Machine-learning estimates

* a-Ga31.9Y11.2O41.6N15.4: an ML model of a learned potential density 4.6 g/cm³
* Sr2FeNbO6 (space group Fm-3m, no. 225): ML-r²SCAN+U and HSE06 electronic dielectric constant 4.7
* GaAs/In0.125Al0.375Ga0.5As (substrate: Zn0.1875Mg0.8125S(110)): ML-HSE06 with spin–orbit coupling (remark: this method failed a lab check) valence band step from the second layer to the first layer 0.1 eV
* Bi2Si3O9 (space group P63/m, no. 176), aluminum substitutional on silicon, at the allowed chemical potentials that minimize its formation energy: ML-r²SCAN with HSE06 band edges (remark: further charges may be stable) ΔHf (EF = E_VBM + Eg/2) 0.2 eV